Q: What does ML-r²SCAN give for CrIr₄Pd [#123]?
A: The estimated band-gap energy is 0.00 eV.

Task: estimate the ML model of a dielectric-dependent hybrid+SOC result for CaZrO₃/KTaO₃, pseudomorphic on CaTiO₃(001) (remark: this method failed a lab check).
Answer: CBM of KTaO₃ relative to CaZrO₃ -2.28 eV